ML-r²SCAN gives Zr(SeO3)2 (space group R-3) an electron density-of-states effective mass of 3.8 m_e.

ML-r²SCAN+rVV10 predicts that Ba2InO3Cl (space group P4/nmm) has an estimated smallest direct band-gap energy E_g,dir of 3.03 eV.

ML-r²SCAN+U predicts that Ba2V3InO5F14 (space group P4/nmm) has an estimated rate of change of the minimum vertical gap with the natural logarithm of volume of 0.32 eV.

ML-r²SCAN gives La2MnPt4Si3 (space group P-4m2) a wavelength of the reflectance dip of 544 nm.

ML-r²SCAN gives Hf6PtGa (space group Pm-3) a DOS at the Fermi level of 1.03 per eV per atom.

ML-HSE predicts that Na3SnOF5 (space group P1) has an estimated smallest direct band-gap energy E_g,dir of 5.13 eV.

ML-r²SCAN gives Al6Cr8Fe3Os4Ru (space group Cm) a single-crystal elastic constant C11 of 308 GPa.

ML-r²SCAN gives Zn4Ge8H6N3 (space group Pn-3) a DOS(E_F) of 0.121 per eV per atom.